Approximate values from a learned model for known or invented materials (not simulated directly):

ML-r2SCAN meta-GGA gives MnO₆Pt₃ (Cmmm, #65) (evaluated at temperature T = 300 K) an isotopically pure lattice thermal conductivity of 32 W/(m K).
ML-r²SCAN+rVV10 gives Br₆CdInY (P3̄1c, #163) a formation energy of -1.4 eV/atom.
ML-r²SCAN+rVV10 gives KSr2AcSe4 (P2/m) (at 300 K) an isotopically pure lattice thermal conductivity of 4 W/(m K).
ML-r²SCAN+U+rVV10 predicts that ordered CsK₀.₅Rb₁.₅UF₈ (P6̄m2, #187) has a predicted band gap of 1.6 eV.
ML-r²SCAN with HSE06 band edges gives Be on the La site (BeLa) in La₂MgO₆Ti (P2₁/c, #14) (remark: further charges may be stable) a transition level above valence band (+1/0) of 1.0 eV.
ML-r2SCAN meta-GGA gives As₂Cl₄La₃SiTi (Pmmn, #59) a predicted band gap of 0.0 eV.
ML-r2SCAN meta-GGA gives Ba2ScGaSe5 (Cmc21) a shear modulus of 22 GPa.
ML-r²SCAN+rVV10 with HSE06 band edges predicts that Br on the Se site (BrSe) in AsKSeTh (R3m, #160) (remark: further charges may be stable) has a transition level above valence band (+1/0) of 1.9 eV.